The following values are all machine-learning estimates of the named functional's results, rather than calculations or measurements. Some random noise has been added.

Here the relaxed separation work (lower of the values for leaving the impurity on the film or on the substrate) for Cd(0001) deposited over a sheet density of 1.3e15 H atoms per cm² on B-terminated ZrB₂(0001) (remark: this method has passed no lab check, and failed one on pairs that react) is given by ML-predicted r2SCAN+rVV10 as 0.4 J/m^2.
Within ML-predicted r²SCAN, the dopant segregation energy (positive if the dopant prefers the semiconductor interior to every interface site) for P on the Ge sublattice at the plane of contact between Ag (fcc) and Ge(111) (remark: an idealized interface) comes to -1.3 eV.
The ML-predicted HSE06 number for the trap binding energy (last interstitial only, all species neutral, positive if trapped) of the Fe interstitial trapped by a vacant site bordered by one Si in substitutional positions in α-Ge is 3.97 eV.
The ML-predicted HSE06 value of the binding energy E$_b$ for neutral defects (positive = bound) for the Zr$_{\mathrm{i}}$–Co$_{\mathrm{i}}$ pair in beta-gallium(III) oxide (C2/m, #12) is 0.9 eV.
Method: ML-predicted r²SCAN; property: relaxed interfacial work of separation; structure: the W(110)/baddeleyite-structured HfO₂(001) junction incorporating N impurities at 4.4e14 cm⁻² (remark: not checked against measurements); value: about 1.65 J/m^2.
Entry for the H–Na complex (H(F)–Na(i)) in fluorite calcium fluoride: ML-predicted HSE06 Eb for neutral defects (positive means attraction) = 4.28 eV.
In the case of an extra Cl atom between lattice sites at the boundary between Si(110) and a film of ErSi (remark: an idealized interface), the segregation energy (negative when the best interface site is more stable than a site inside the semiconductor) from ML-predicted r²SCAN is -4.10 eV.
Applied to interstitial titanium complexed with carbon at the oxygen position in α-quartz GeO2, ML-predicted HSE06 gives the binding energy Eb (neutral pair from neutral constituents, positive if bound) as about 4.4 eV.
For the In_Ge–W_Ge center in zincblende SiGe (ordered arrangement of the alloy atoms), the E_b for neutral pair from neutral constituents (positive if bound) at the ML-predicted HSE06 level of theory is 0.7 eV.
We consider the amorphous HfO₂/Si₃Ge(001) heterointerface hosting the Sn_Si substitutional defect (remark: an idealized interface; a learned potential made the glass), for which the ML-predicted r²SCAN segregation energy per dopant atom is 0.1 eV.
With the ML-predicted HSE06 functional, the pairing energy (energy cost of separating the pair) for neutral pair from neutral constituents for Sn on Ge's site next to interstitial Na in diamond-cubic Ge (Fd-3m) works out to 0.12 eV.
If ML-predicted r²SCAN is used for the Na interstitial at the interface of Si(111) with an overlayer of CuAl (remark: an idealized interface), the resulting best-site segregation energy (interface minus semiconductor interior) is -0.4 eV.
For interstitial C next to interstitial Hf in bixbyite In2O3 (Ia-3), ML-predicted HSE06 gives the binding energy of the complex (positive means attraction) for neutral pair from neutral constituents as 0.78 eV.
